Crystal & Theory & Remark & EWF [eV] \\
\hline
Re3Ni on amorphous HfO2 & ML-DFT-r2SCAN & a learned potential made the glass; this method failed a lab check & 4.19 \\